Estimates, from a fitted model

For each compound: ML-estimated band gap [eV]; ML-estimated volume per atom [Å³/atom]; ML-estimated hardness [GPa]
Cs$_{2}$Sn$_{6}$Ge (No. 225) 0.61 34.8 1.55
Li$_{0.28}$Zn$_{0.5}$Ga$_{0.5}$Si$_{1.72}$N$_{3}$ 4.86 10.57 18.5
La0.28Fe1.72O3 2.06 10.89 9.0
Sr0.04Mg1.96Si 0.82 21.6 5.2
Nd$_{6}$Mn$_{3}$As$_{2}$O$_{17}$ 2.63 12.74 7.3
Tl$_{3.25}$Ag$_{0.75}$PbTe$_{3}$ 0.28 31.6 0.77
P$_{3}$RhSn$_{3}$ 0.70 20.6 5.5
Zn$_{2}$Sn$_{2}$SbAs$_{3}$ 0.53 26.4 3.90
Na$_{3}$MoClS$_{4}$ 2.75 24.2 1.25
Hf$_{0.96}$Zr$_{0.04}$Se$_{2}$ 1.18 24.9 1.78
Mg0.9Cd0.1Te 3.12 32.8 1.11
Si0.9Sn0.1 0.88 21.2 8.1
C$_{3}$H$_{6}$P$_{4}$O$_{3}$ (No. 2) 3.45 12.25 1.83
NI$_{3}$ 1.57 36.8 0.69
SeAsS 1.89 25.1 0.50
Al$_{0.85}$Mn$_{0.15}$N (No. 186) 4.85 10.82 15.1
Mn$_{0.45}$Fe$_{1.55}$SiO$_{4}$ 3.30 11.07 6.6
PbS$_{0.85}$In$_{0.15}$ 0.97 26.5 0.99
Hg$_{3}$SbTe$_{4}$Br 1.62 32.2 0.76
CsGe$_{5}$NO$_{12}$ 4.12 14.51 4.93
PrAsP6O19 6.26 13.08 5.5
Rb$_{4}$Zn$_{10}$Sn$_{4}$Se$_{19}$S 1.98 27.8 1.82
LiCeIn$_{4}$S$_{8}$ 1.70 22.6 2.86
Sc$_{0.15}$B$_{0.85}$PS$_{4}$ 2.84 23.1 2.31